Machine-learning estimates, not calculations

Q: What does ML-predicted r2SCAN+rVV10 give for a tetragonal MnIr(112)/cubic V₃Ge(110) junction?
A: The separation work is 5.55 J/m^2.

Task: estimate the ML-predicted r2SCAN+rVV10 result for I4/mmm TiGa3(001) on R-3m Sb(0001).
Answer: separation work 1.28 J/m^2

Q: What does ML-predicted r2SCAN+rVV10 give for a hexagonal AuSn(0001)/cubic YB₆(111) junction?
A: The separation work is 1.56 J/m^2.

Task: estimate the ML-predicted r2SCAN+rVV10 result for a bcc W(110)/cubic Laves phase PrPt₂(110) junction.
Answer: separation work 4.09 J/m^2

Task: estimate the ML-predicted r2SCAN+rVV10 result for a trigonal Ta₂C(101̄0)/tetragonal BiOI(001) junction (remark: this method failed a lab check: work of separation).
Answer: separation work 1.2 J/m^2

Task: estimate the ML-predicted r2SCAN+rVV10 result for the interface between Zr(0001) and W-ended W₂B(001) (CuAl2 type) (remark: this method has passed no lab check, and failed one on pairs that react).
Answer: ideal work of separation (W_sep) 5.02 J/m^2

Task: estimate the ML-predicted r2SCAN+rVV10 result for a tetragonal TiSb₂(112)/hexagonal Ti₃Se₄(101̄0) junction.
Answer: separation work 1.38 J/m^2

Task: estimate the ML-predicted r2SCAN+rVV10 result for an orthorhombic V₂MoO₈(010)/tetragonal K₂PtCl₄(100) junction.
Answer: separation work 0.32 J/m^2

Task: estimate the ML-predicted r2SCAN+rVV10 result for an orthorhombic Ag₃Sn(001)/fcc Pb(111) junction.
Answer: separation work 1.27 J/m^2

Q: What does ML-predicted r2SCAN+rVV10 give for Pm-3m ZrRu(100) on Fm-3m MgO(100) (remark: this method failed a lab check: work of separation)?
A: The separation work is 1.37 J/m^2.

Task: estimate the ML-predicted r2SCAN+rVV10 result for a hexagonal Ti₅Si₃(101̄0)/B2 TiTc(110) junction.
Answer: separation work 5.17 J/m^2

Q: What does ML-predicted r2SCAN+rVV10 give for P63/mmc ZrNi3(0001) on Pm-3m YPd3(111)?
A: The separation work is 3.32 J/m^2.